Predictions of a model fitted to DFT for possibly hypothetical materials.

compound, space group, case, method, result
HfPaTl2HgF13, C222, -, ML-DFT (r2SCAN), ionic permittivity 11.6
Mn3FeMgO8, R-3m, absolute temperature 300 K, ML-r2SCAN+U, lattice thermal conductivity in 100 nm grains 8.4 W/(m K)
AgPt2Pd8, C2/m, -, ML-DFT (r2SCAN), lowest plasmon 15.1 eV
AlSn3Sc4, P4/mmm, -, ML-DFT (r2SCAN), rms Fermi velocity 4.63 ×10⁵ m/s